Ca₂RhGe₂ [C2/m, #12]
functional: ML-r²SCAN
plasma frequency: 2.93 eV

Sc₄CSe₃ [Cmmm, #65]
functional: ML-r²SCAN
plasma frequency: 2.99 eV

Zr2HfC3 [P-3m1]
functional: ML-r²SCAN
plasma energy in r2SCAN: 3.44 eV

LiNi2Si [Fm-3m]
functional: ML-r²SCAN
plasma frequency: 6.94 eV

LaNiTa [P-6m2]
functional: ML-r²SCAN
plasma frequency: 3.66 eV

AgNiCu [P3m1, #156]
functional: ML-r²SCAN
plasma frequency: 6.13 eV

Ti₃Fe₄Ga [P4/mmm, #123]
functional: ML-r²SCAN
plasma frequency: 3.54 eV

RbMo₃S₃ [P6₃/m, #176]
functional: ML-r²SCAN
plasma frequency: 1.86 eV

Zr₄Al₃GaRu₈ [P4/mmm, #123]
functional: ML-r²SCAN
plasma frequency: 4.49 eV

Hf₃Sc₃Cu₂Si [P-62m, #189]
functional: ML-r²SCAN
plasma frequency: 2.40 eV

Ti₇Mg₂In₃ [Fmmm, #69]
functional: ML-r²SCAN
plasma frequency: 1.92 eV

VCu6Mg2 [C2/m]
functional: ML-r²SCAN
plasma frequency: 3.27 eV

CaNb₂Ni₅Pd₂ [P6₃/mmc, #194]
functional: ML-r²SCAN
plasma frequency: 2.59 eV

Zr₅Sc₅Ga₁₀Co₈Pd₁₂ [C2/m, #12]
functional: ML-r²SCAN
plasma frequency: 2.11 eV

Ag₅Sn₇ [C2/m, #12]
functional: ML-r²SCAN
plasma frequency: 5.75 eV

Nb3In2N5 [Immm]
functional: ML-r²SCAN
plasma frequency: 4.12 eV

La₅Ge₂Te [I4/mcm, #140]
functional: ML-r²SCAN
plasma frequency: 1.79 eV

WZrZn₂Be₄ [P4mm, #99]
functional: ML-r²SCAN
plasma frequency: 4.34 eV

Li2PdSi [R-3m]
functional: ML-r²SCAN
plasma frequency: 6.69 eV

La3Fe2Al3 [C2/m]
functional: ML-r²SCAN
plasma frequency: 2.40 eV

LaAgAuGe₂ [I-4m2, #119]
functional: ML-r²SCAN
plasma frequency: 4.55 eV

Ti₃Nb₂Rh₂ [R-3m, #166]
functional: ML-r²SCAN
plasma frequency: 3.70 eV

Li2NaCu2P2 [R-3m]
functional: ML-r²SCAN
plasma frequency: 4.08 eV

La₂CuAu₃As₄ [P-4m2, #115]
functional: ML-r²SCAN
plasma frequency: 4.00 eV

Mo11Nb [Cmmm]
functional: ML-r²SCAN
plasma frequency: 7.43 eV

SiRh₂Ge₃ [P6/mmm, #191]
functional: ML-r²SCAN
plasma frequency: 5.30 eV

Hf₆BMo₂Pt [Cmc2₁, #36]
functional: ML-r²SCAN
plasma frequency: 2.34 eV

ZrTi5 [C2/c]
functional: ML-r²SCAN
plasma frequency: 2.65 eV

Zr₄Ti₈Nb₂Zn₆Re₃ [P31m, #157]
functional: ML-r²SCAN
plasma frequency: 1.92 eV

MgTaCo2 [Fm-3m]
functional: ML-r²SCAN
plasma frequency: 3.72 eV

Ca₆Fe₃Cu₁₂As₄N₉ [C2/m, #12]
functional: ML-r²SCAN
plasma frequency: 1.71 eV

Ca4PuH10 [R-3m]
functional: ML-r2SCAN, from the Fermi surface
mean plasma frequency: 0.51 eV